Approximate values: calculated results with some random noise added.

Within the approximate DFT-HSE06 approximation, the interface segregation energy with respect to a bulk-like site in GaAs for Sb_As or Sb_P at the In0.5Ga0.5P/GaAs(001) interface (1.56×10¹⁴ per cm²) takes the value about 0.0 eV.
We report the approximate DFT-r2SCAN band offset shift (In0.5Al0.5As − InP) for Ga_Al or Ga_In at the In0.5Al0.5As/InP(001) interface (1.43×10¹⁴ per cm²) as about 0.0 eV.
The approximate DFT-HSE06 value of the migration barrier in the (0 0 1) plane for Sn(i) migration in ordered zinc-blende InGaAs2 (doubly positive) (remark: In r2SCAN a form with the displaced host atom further from the guest, or the host further rearranged, lies up to 0.1 eV below the lowest compact form) is 0.85 eV.
Applied to a Σ5(310) grain boundary in Cu (structure 2) with C at interstitial site 2, approximate r2SCAN (Ansatz, on a learned potential's structure, cutoff ev: 600, mesh ang: 56) gives the segregation energy per defect as about -0.38 eV.
If you need the migration barrier in the (0 0 1) plane for Na(i) migration in bulk 2H-tungsten disulfide (singly positive) (remark: r2SCAN's barrier changed by -0.16 eV from the smaller supercell to the larger, so it may not be converged in the cell's size), approximate DFT-r2SCAN gives about 1.64 eV.
With the approximate DFT-HSE06 functional, the (+/0) defect level below the bottom of the conduction band for the boron–carbon complex (BN–CN) in h-boron nitride (P6_3/mmc, No. 194) works out to 3.85 eV.
For the activation energy of diffusion for V(Ag)-mediated Al(Ag) diffusion in fcc silver, the approximate DFT-r2SCAN value is 1.6 eV.
Question: For Co in the Ir matrix (T = 500 K), what is the grain boundary segregation free energy in approximate DFT-r2SCAN? Answer: about -0.07 eV.
The approximate DFT-HSE06 E_bind for (Zn(Si)-Co(i))^0 formed from Zn(Si)^- + Co(i)^+ (energy cost of separating the pair) for the zinc–cobalt complex (Zn(Si)–Co(i)) in diamond cubic silicon (Fd-3m, No. 227) is about 0.58 eV.
With exchange and correlation described by approximate DFT-HSE06, the metastable (0/-) defect level below the bottom of the conduction band for the boron–hydrogen complex (B(Si)–H(i)) in zircon-type hafnium silicate is about 0.2 eV.
The approximate DFT-HSE06 data give the E_rel (substitutional, Si atomic layer 2, main interface site = 0) for substitutional Sn on Ge or Si sites at the Si0.75Ge0.25/Si(001) interface (1.69×10¹⁴ per cm²) (remark: the alloy is an ordered stand-in) as about -0.04 eV.
The entry for the aluminum–vacancy complex (AlSi–VSi) in 3C-silicon carbide (F-43m, No. 216) (remark: Al_Si–v_Si(0) can rearrange into a lower defect; Al_Si–v_Si(-1) can rearrange into a lower defect; Al_Si–v_Si can rearrange into a lower defect) records the approximate DFT-HSE06 (0/-) defect level above the top of the valence band as about 0.34 eV.
Q: What is the approximate DFT-HSE06 interface segregation energy with respect to a bulk-like site in GaN for O in place of N at the interface of Al0.25Ga0.75N on GaN(0001) (2.85×10¹⁴ per cm²)? A: -0.03 eV.
The E_bind for Fermi level in the middle of the gap (energy cost of separating the pair) obtained with approximate DFT-HSE06 for the oxygen–sulfur complex (OP–SP) in cubic indium phosphide (F-43m, No. 216) is -0.07 eV.
The approximate DFT-HSE06 migration barrier Em in the [0 0 1] direction for B(i) migration in β-silicon nitride (singly negative) is 0.9 eV.
